Machine-learning estimates for materials that may not exist (not calculations)

- Na5CoN2Se (P213, cubic): ML-r²SCAN shifted to the HSE06 gap V-number 6.11
- Na12Sb2O11 (C2/m, monoclinic): ML-r²SCAN shifted to the HSE06 gap V-number 26.1
- RbCu2F5 (Immm): ML-r²SCAN shifted to the HSE06 gap V-number 37.1
- MoP2S2 (P63/mmc): ML-r²SCAN+rVV10 shifted to the HSE06 gap V-number 8.7
- RbLaNiOsF12 (P-1, triclinic): ML-r²SCAN shifted to the HSE06 gap V-number 34.2
- V2(SO4)3 (C2/c): ML-r²SCAN+U shifted to the HSE06 gap V-number 25.1
- Ca2AlF8 (C2/m): ML-r²SCAN shifted to the HSE06 gap V-number 9.9
- NaAl(BrO3)4 (P-1, triclinic): ML-r²SCAN+rVV10 shifted to the HSE06 gap V-number 35.2